# Values estimated by a neural network

[ML-r²SCAN with HSE06 band edges] scandium pyrosilicate (space group Fd-3m, no. 227), point defect Mg_{Sc} (remark: further charges may be stable): (0/-) defect level above the top of the valence band = 0.98 eV